- C8H12N2O3 (space group P2_1, No. 4), interstitial chlorine atom (Cl_i): an ML model of the study of a defect (r²SCAN, against HSE06's band edges) (remark: further charges may be stable) defect formation enthalpy at mid-gap EF under the growth conditions most favourable to the defect 2.31 eV